| crystal | space group | system | functional | remark | result |
|---|---|---|---|---|---|
| monolayer TiS3 on Ti2CCl2 | - | - | ML-r²SCAN+rVV10 | - | unrelaxed work of separation 0.28 J/m² |
| Au5Zn | Cmmm | - | ML-GGA-PBEsol | - | resistivity at 300 K 6.7 μΩ cm |
| CuNiLa | Pnma | - | ML-r²SCAN | - | predicted band gap 0.00 eV |
| CdInPSe | R3m | Sn on In's site | ML-r²SCAN+rVV10 with HSE06 band edges | further charges may be stable | transition level above valence band (0/-1) 1.68 eV |
| Cu3Mn | Pm-3m | neutral Cu vacancy (V_Cu), Cu-rich | ML-r²SCAN | - | formation energy 1.12 eV |
| Ga10O11 | P-1 | neutral O vacancy (V_O), O-rich | ML-r²SCAN+U | - | formation energy 4.27 eV |
| Ba3Zn3Si2CO8 | I-42m | Ba migration by the vacancy mechanism, charge: 2, path: the easiest | ML-r²SCAN on a learned potential's paths | - | migration barrier 1.34 eV |
| TaAg3S4 | P-43m | substitutional N impurity at the S site (N_S) | ML-r²SCAN+rVV10 with HSE06 band edges | further charges may be stable | transition level above valence band (0/-1) 0.80 eV |
| CsRbSnTeS2 | C2/m | at 300 K | ML-r²SCAN+rVV10 | - | isotopically pure lattice thermal conductivity 0.42 W/(m K) |
| amorphous Nb2O5-Ta2O5 (molar ratio 86:14) | - | - | ML-r²SCAN+rVV10 | a learned potential made the glass | formation energy -2.87 eV/atom |
| MgSrBaF6 | P-31c | - | ML-HSE | - | predicted band gap 8.71 eV |
| Mo4SnBa5O18 | C2 | - | ML-r²SCAN | - | electronic permittivity by r2SCAN 3.90 |
| Sn3PdCa3 | C2/m | - | ML-r²SCAN | - | plasma frequency 2.93 eV |
| Ag3Hf/amorphous hafnium oxide interface | - | - | ML-r²SCAN | a learned potential made the glass; this method failed a lab check | effective work function 3.71 eV |
| Si2Se3 | P-31m | Al on Si's site | ML-HSE | further charges may be stable | transition level above valence band (+1/0) 0.30 eV |
| ZnCd2Se2S | Cmc21 | substitutional Li impurity at the Cd site (Li_Cd), in the growth that favours it most | ML-r²SCAN with HSE06 band edges | further charges may be stable | formation energy with Fermi level in mid gap 0.21 eV |
| Sn4Sc2YGe2SbTe12 | C2/m | - | ML-r²SCAN | - | shear modulus 25.1 GPa |
| LuSb3O6 | Pc | substitutional F impurity at the O site (F_O) | ML-r²SCAN with HSE06 band edges | further charges may be stable | transition level above valence band (+1/0) 2.79 eV |
| crystalline WLa on amorphous HfO2 | - | - | ML-r²SCAN | a learned potential made the glass | unrelaxed work of separation 3.13 J/m² |
| TiCu2Al/zinc selenide (001) metal-semiconductor junction | - | - | ML-r²SCAN with HSE06 band edges | this method failed a lab check | electron barrier 0.91 eV |
| PtMgTeO6 | P6322 | - | ML-r²SCAN | - | shear modulus 74 GPa |
| ZrSc2S5 | Pnma | (001) surface plane, from the bulk band edges | ML-HSE | - | ionization potential 6.73 eV |
| La2Zn11Pd6 | P-3m1 | - | ML-r²SCAN | - | resistivity at 300 K 34.6 μΩ cm |
| WTmO4Br | P-1 | - | ML-GW (G0W0 from HSE06) | 4f levels left out | predicted band gap 5.25 eV |